Surrogate-model predictions

trigonal MgCl$_{2}$(0001)/cubic MgRh$_{2}$O$_{4}$(111) interface by surrogate r²SCAN+rVV10 → ideal work of separation 0.5 J/m²
monoclinic ZrTe$_{3}$(001)/hexagonal Cd(0001) interface by surrogate r²SCAN+rVV10 → ideal work of separation 0.6 J/m²
MoSi2-type TaNi$_{2}$(001)/cubic BaS(100) interface by surrogate r²SCAN+rVV10 (remark: this method failed a lab check: work of separation) → ideal work of separation 1.5 J/m²
tetragonal Zr$_{3}$Te(101)/hexagonal Ta$_{4}$AlC$_{3}$(0001) interface by surrogate r²SCAN+rVV10 → ideal work of separation 3.3 J/m²
P6/mmm MgB2(10-10) on P42/mnm MgH2(101) by surrogate r²SCAN+rVV10 (remark: this method failed a lab check: work of separation) → ideal work of separation 3.1 J/m²
orthorhombic HfSi(001)/rhombohedral NaInS$_{2}$(10-11) interface by surrogate r²SCAN+rVV10 (remark: this method failed a lab check: work of separation) → ideal work of separation 1.4 J/m²
film of Au(001) on Sn-terminated SrSnO$_{3}$(010) by surrogate r²SCAN+rVV10 (remark: this method failed a lab check: a work of adhesion's change between two substrates) → ideal work of separation 1.2 J/m²
cubic GaAs(111)A/orthorhombic Bi$_{2}$O$_{2}$S(021) interface by surrogate r²SCAN+rVV10 → ideal work of separation 0.7 J/m²
tetragonal YB$_{4}$(100)/cubic PtAl(111) interface by surrogate r²SCAN+rVV10 → ideal work of separation 3.3 J/m²
fcc Cu(110)/α2-Ti$_{3}$Al(0001) interface by surrogate r²SCAN+rVV10 → ideal work of separation 3.8 J/m²
P4/mmm CoPt(101) on C2/c Ta6S(001) by surrogate r²SCAN+rVV10 → ideal work of separation 4.3 J/m²
cubic InAs(110)/orthorhombic GeS(100) interface by surrogate r²SCAN+rVV10 → ideal work of separation 0.3 J/m²
Fm-3m YSb(100) on P4/nmm LaOF(100) by surrogate r²SCAN+rVV10 (remark: this method failed a lab check: work of separation) → ideal work of separation 0.7 J/m²
orthorhombic Co$_{2}$Si(001)/α-BiTaO$_{4}$(010) interface by surrogate r²SCAN+rVV10 (remark: this method failed a lab check: work of separation) → ideal work of separation 0.7 J/m²
β-NaN$_{3}$(01-12)/kesterite Cu$_{2}$ZnSnS$_{4}$(100) interface by surrogate r²SCAN+rVV10 → ideal work of separation 0.2 J/m²
orthorhombic perovskite SrRuO$_{3}$(010)/cubic LaNi$_{2}$(100) interface by surrogate r²SCAN+rVV10 → ideal work of separation 4 J/m²